Surrogate-model predictions

[ML-estimated DFT-HSE06] baddeleyite (ZrO2), W_Zr-Ga_Zr pair: binding energy Eb (positive means attraction) for (Ga_Zr-W_Zr)′′ formed from Ga_Zr′ + W_Zr′ = -0.02 eV
[surrogate DFT-HSE06] wurtzite AlN [P63mc], V_N-K_Al pair: binding energy Eb (positive means attraction) for (K_Al-V_N)× formed from K_Al′ + V_N• = 3.67 eV
[ML-predicted DFT-HSE06] wurtzite GaN [P63mc], Li on Ga's site next to interstitial N: binding energy Eb (positive means attraction) for (Li_Ga-N_i)× formed from Li_Ga′ + N_i• = 2.67 eV
[surrogate DFT-HSE06] diamond cubic Si, N_i-Mn_i pair: binding energy Eb (positive means attraction) for (Mn_i-N_i)× formed from Mn_i• + N_i′ = 2.37 eV
[estimated DFT-HSE06] monoclinic HfO2 [P21/c], Co_i-S_O pair: binding energy Eb (positive means attraction) for (S_O-Co_i)•• formed from S_O× + Co_i•• = 0.35 eV
[ML-predicted DFT-HSE06] α-Al2O3 [R-3c], V_Al-C_O pair (remark: shallow levels aren't counted): transition level (5+/3+) above Ev = 1.12 eV
[ML-estimated DFT-HSE06] β-Si3N4, Si_N-Ag_Si pair: binding energy Eb (positive means attraction) for neutral pair from neutral constituents = 7.43 eV
[estimated DFT-HSE06] 4H-SiC, B_C-Al_C pair (remark: shallow levels aren't counted): donor level (1+/0) above Ev = 0.81 eV
[surrogate DFT-HSE06] α-quartz SiO2 [P3221], N_O-Be_Si pair: binding energy Eb (positive means attraction) for (Be_Si-N_O)• formed from Be_Si× + N_O• = 3.59 eV
[ML-predicted DFT-HSE06] HfZrO4 [Pc], H_i-Be_i pair, an ordered alloy: binding energy Eb (positive means attraction) for neutral pair from neutral constituents = 1.8 eV
[surrogate DFT-HSE06] zinc-blende InP [F-43m], Li_i-Fe_In pair: binding energy Eb (positive means attraction) for EF = Ev + Eg/2 = 0.47 eV